amorphous Hf0.27Sb0.09Te0.31Se0.33; ML-r2SCAN+rVV10 (remark: a learned potential made the glass); mean coordination number 4.2
amorphous Si–B–C (41 at.% Si, 27 at.% B and 32 at.% C, density 3.314 g/cm³); ML-r2SCAN+rVV10 (remark: a learned potential made the glass; the potential biases the coordination); mean coordination number 4.4
amorphous Co40Ir33Ta18Ni9; ML-DFT (r2SCAN) (remark: a learned potential made the glass); mean coordination number 12.1
amorphous Ti0.55La0.27Pd0.05B0.13; ML-DFT (r2SCAN) (remark: a learned potential made the glass); mean coordination number 11.4
amorphous W0.48Ta0.31Co0.07N0.14; ML-DFT (r2SCAN) (remark: a learned potential made the glass); mean coordination number 11.7
amorphous Si0.06Te0.31Se0.63; ML-r2SCAN+rVV10 (remark: a learned potential made the glass); mean coordination number 2.2
amorphous Sc0.28In0.15As0.34Sb0.23; ML-r2SCAN+rVV10 (remark: a learned potential made the glass); mean coordination number 5.9
amorphous Sr–Ge (90 at.% Sr and 10 at.% Ge); ML-r2SCAN+rVV10 (remark: a learned potential made the glass); mean coordination number 10.5
amorphous Bi0.21B0.51N0.28 (density 2.611 g/cm³); ML-r2SCAN+rVV10 (remark: a learned potential made the glass; the potential biases the coordination); mean coordination number 3.9
amorphous Ga20Si28Se26S26; ML-r2SCAN+rVV10 (remark: a learned potential made the glass); mean coordination number 3.1
amorphous Cu54Zr29Au10Si7; ML-DFT (r2SCAN) (remark: a learned potential made the glass); mean coordination number 11.9
amorphous Si-H (28 at.% H, balance Si, density 1.919 g/cm³); ML-r2SCAN+rVV10 (remark: a learned potential made the glass; the potential biases the coordination); mean coordination number 4.0
amorphous Ge0.1Sb0.25Se0.16S0.49; ML-r2SCAN+rVV10 (remark: a learned potential made the glass); mean coordination number 2.5
amorphous Ge0.08Si0.39Se0.53; ML-r2SCAN+rVV10 (remark: a learned potential made the glass); mean coordination number 2.9
amorphous Zn0.54Si0.1N0.13H0.23 (density 1.991 g/cm³); ML-r2SCAN+rVV10 (remark: a learned potential made the glass; the potential biases the coordination); mean coordination number 4.8
amorphous Fe0.38Co0.29Cu0.07B0.26; ML-DFT (r2SCAN) (remark: a learned potential made the glass); mean coordination number 12.1
amorphous Fe0.79Zr0.1B0.11; ML-DFT (r2SCAN) (remark: a learned potential made the glass); mean coordination number 12.3
amorphous Co0.66Ir0.26Pt0.08; ML-DFT (r2SCAN) (remark: a learned potential made the glass); mean coordination number 12.1
amorphous Co74Hf13Si13; ML-DFT (r2SCAN) (remark: a learned potential made the glass); mean coordination number 12.4
amorphous Fe0.56Sr0.26W0.13Zr0.05; ML-DFT (r2SCAN) (remark: a learned potential made the glass); mean coordination number 11.1
amorphous Co0.47Pd0.32B0.21; ML-DFT (r2SCAN) (remark: a learned potential made the glass); mean coordination number 11.7
amorphous As22W12Bi57Se9; ML-r2SCAN+rVV10 (remark: a learned potential made the glass); mean coordination number 5.3
amorphous Ni0.72Zr0.17La0.11; ML-DFT (r2SCAN) (remark: a learned potential made the glass); mean coordination number 11.6
amorphous W0.55K0.21Ta0.14Si0.1; ML-DFT (r2SCAN) (remark: a learned potential made the glass); mean coordination number 10.9
amorphous Hf0.26Fe0.26C0.48 (density 2.506 g/cm³); ML-r2SCAN+rVV10 (remark: a learned potential made the glass; the potential biases the coordination); mean coordination number 6.2
amorphous Ge0.14Se0.83S0.03; ML-r2SCAN+rVV10 (remark: a learned potential made the glass); mean coordination number 2.3
amorphous Co0.44Fe0.17Mo0.08B0.31; ML-DFT (r2SCAN) (remark: a learned potential made the glass); mean coordination number 11.9
amorphous Ge0.27As0.47S0.26; ML-r2SCAN+rVV10 (remark: a learned potential made the glass); mean coordination number 3.0
amorphous Si-H-N (23 at.% H and 9 at.% N, balance Si, density 1.800 g/cm³); ML-r2SCAN+rVV10 (remark: a learned potential made the glass; the potential biases the coordination); mean coordination number 3.8
amorphous Hf0.49Bi0.17N0.34; ML-DFT (r2SCAN) (remark: a learned potential made the glass); mean coordination number 8.4
amorphous Zr0.67N0.33 (density 2.523 g/cm³); ML-r2SCAN+rVV10 (remark: a learned potential made the glass; the potential biases the coordination); mean coordination number 7.6
amorphous Fe0.56Co0.07B0.37; ML-DFT (r2SCAN) (remark: a learned potential made the glass); mean coordination number 11.7